Estimated by a model fitted to DFT

GaN, complex of a Cd-on-Ga substitution and interstitial Cl (Cd_Ga–Cl_i) | ML-HSE (remark: shallow levels aren't counted) | ε(2−/−) − E_v: 3.01 eV
monoclinic ordered Hf0.5Zr0.5O2 (Pc), complex of a Zr vacancy defect and interstitial N (Vac_Zr–N_i), alloy with ordered site occupancy | ML-predicted HSE (remark: shallow levels aren't counted) | ε(2−/−) − E_v: 2.34 eV
MgO, complex of an In-on-Mg substitution and the O self-interstitial (In_Mg–O_i) | estimated HSE (remark: shallow levels aren't counted) | ε(−/+) − E_v: 3.94 eV
beta-N4Si3 (P63/m), complex of a Be-on-Si substitution and a Ge-on-Si substitution (Be_Si–Ge_Si) | ML-HSE (remark: shallow levels aren't counted) | acceptor ionization energy (−/0): 0.67 eV
diamond cubic Si (Fd-3m), interstitial C next to interstitial Co | estimated HSE (remark: shallow levels aren't counted) | acceptor ionization energy (−/0): 0.87 eV
zircon-type HfO4Si, complex of a Mo-on-Hf substitution and antisite O on the Hf sublattice (Mo_Hf–O_Hf) | surrogate HSE (remark: shallow levels aren't counted) | ε(2−/−) − E_v: 3.84 eV
alpha-Al2O3, complex of a Li-on-Al substitution and a W-on-Al substitution (Li_Al–W_Al) | ML-estimated HSE (remark: shallow levels aren't counted) | ε(3−/2−) − E_v: 7.5 eV
monoclinic GaInO4Zn (P2/m), complex of a Be-on-In substitution and a Re-on-Ga substitution (Be_In–Re_Ga), alloy with ordered site occupancy | ML-HSE (remark: shallow levels aren't counted) | ε(2+/3+) − E_v: 1.58 eV